- intermetallic BaSrCd₁₂Bi₄ in P6₃/mmc: ML-r²SCAN+rVV10 reflectivity at the dip 61.6 %